Machine-learning estimates, not calculations

Crystal & Functional & Remark & Work of interfacial separation [J/m^2] \\
\hline
cubic K2PtCl6(111) with a trigonal TiSe2(0001) overlayer & estimated r2SCAN+rVV10 & this method failed a lab check: work of separation & 0.3 \\
cubic Pd3Sn(100) with a D03 Fe3Al(110) overlayer & estimated r2SCAN+rVV10 & - & 4 \\